β-Al2O3/β-In0.5Al1.5O3 heterojunction, strained to β-Ga2O3 (010) | an ML model of a dielectric-dependent hybrid+SOC (remark: this method failed a lab check) | conduction-band edge of β-Al1.5In0.5O3 above that of β-Al2O3 -1.18 eV
KTaO3/Pb0.5Ca0.5SnO3 heterojunction, strained to BiAl0.5Sc0.5O3 (001) | an ML model of a dielectric-dependent hybrid+SOC (remark: this method failed a lab check) | conduction-band edge of Ca0.5Pb0.5SnO3 above that of KTaO3 0.69 eV
β-Al0.25In0.25Ga1.5O3/β-AlGaO3 heterojunction, strained to β-Al0.25Ga1.75O3 (010) | an ML model of a dielectric-dependent hybrid+SOC (remark: this method failed a lab check) | conduction-band edge of β-AlGaO3 above that of β-Al0.25In0.25Ga1.5O3 1.13 eV
PbHf0.75Zr0.25O3/CaZrO3 heterojunction, strained to PrScO3 (001) | an ML model of a dielectric-dependent hybrid+SOC (remark: this method failed a lab check) | conduction-band edge of CaZrO3 above that of PbZr0.25Hf0.75O3 1.68 eV
SrGe0.25Sn0.75O3/PbTiO3 heterojunction, strained to SrTiO3 (001) | an ML model of a dielectric-dependent hybrid+SOC (remark: this method failed a lab check) | conduction-band edge of PbTiO3 above that of SrSn0.75Ge0.25O3 -0.10 eV
β-Ga1.5Al0.5O3/β-Al1.25In0.25Ga0.5O3 heterojunction, strained to β-AlIn0.5Ga0.5O3 (001) | an ML model of a dielectric-dependent hybrid+SOC (remark: this method failed a lab check) | conduction-band edge of β-Al1.25In0.25Ga0.5O3 above that of β-Al0.5Ga1.5O3 0.29 eV
β-Al0.25In0.5Ga1.25O3/β-Ga0.5Al1.5O3 heterojunction, strained to β-Al0.5In0.25Ga1.25O3 (−201) | an ML model of a dielectric-dependent hybrid+SOC (remark: this method failed a lab check) | conduction-band edge of β-Al1.5Ga0.5O3 above that of β-Al0.25In0.5Ga1.25O3 1.17 eV
PbTi0.75Zr0.25O3/PbZrO3 heterojunction, strained to KTa0.75Nb0.25O3 (001) | an ML model of a dielectric-dependent hybrid+SOC (remark: this method failed a lab check) | conduction-band edge of PbZrO3 above that of PbZr0.25Ti0.75O3 0.66 eV
SrSnO3/K0.5Na0.5NbO3 on SrZr0.75Ti0.25O3(001) | an ML model of a dielectric-dependent hybrid+SOC (remark: this method failed a lab check) | conduction-band edge of K0.5Na0.5NbO3 above that of SrSnO3 -0.59 eV
PbSnO3/LaSc0.75Ga0.25O3 heterojunction, strained to PbSnO3 (001) | an ML model of a dielectric-dependent hybrid+SOC (remark: this method failed a lab check) | conduction-band edge of LaGa0.25Sc0.75O3 above that of PbSnO3 2.68 eV
β-In0.25Al0.75GaO3/β-Al1.25In0.5Ga0.25O3 heterojunction, strained to β-Al0.25In0.25Ga1.5O3 (001) | an ML model of a dielectric-dependent hybrid+SOC (remark: this method failed a lab check) | conduction-band edge of β-Al1.25In0.5Ga0.25O3 above that of β-Al0.75In0.25GaO3 0.04 eV
Ca0.5Pb0.5HfO3/PbSnO3 on Ba0.5Ca0.5HfO3(001) | an ML model of a dielectric-dependent hybrid+SOC (remark: this method failed a lab check) | conduction-band edge of PbSnO3 above that of Ca0.5Pb0.5HfO3 -1.88 eV